Estimates, from a fitted model

# ML-estimated characteristic Debye temperature [K]; ML-estimated shear modulus [GPa]
Ru₂In₂Ba | 203 31
Fe₆TaRb₃Se₁₁ | 171 11
Pd₃Li₂Ge | 250 32
TaEu | 158 25
CaAs₂ | 288 29
AgLaSi₂ | 366 50
SmGaPd | 220 28
LiV2 | 388 34
Mo₃W | 428 140
Ag₂₅Mg₂₁ | 272 27
Ga2Ni3 | 380 62
Cu₃Mg₂Cl₁₀ | 206 10
Cu0.14Ru0.86 | 503 150
Ni₀.₈₅V₁.₇In₀.₃Se₄ | 264 35
Tb₃P₆Pd₂₀ | 242 45
NiTaGe | 343 80
Bi2MnPt | 144 22
Dy4ZnPt | 208 29
Sr2SmIn8Si4Pd9 | 247 41
CoF (cobalt monofluoride) | 371 34
Hg₂CuGaS₄ | 222 24
Pt₂Cu | 289 74
RuPd | 406 110
MnCa₂Ge₃ | 324 42